A fitted model's guesses for known or invented materials (not calculations):

[ML-r2SCAN+rVV10 with HSE06 band edges] cubic PbTe(100) on tetragonal MgH2(110): ΔE_v (film relative to the substrate) = 2.52 eV
[ML-DFT (r2SCAN)] Co8 Mo1 Zr3 (No. 160), (11-20) face: surface energy σ = 2.50 J/m^2
[ML-r2SCAN+rVV10] stack of two CrTe2 monolayers (remark: this method failed a lab check): ideal work of separation = 0.509 J/m^2
[ML-r2SCAN+rVV10] B18H28Br2 (P-1): hole effective mass = 8.2 m_0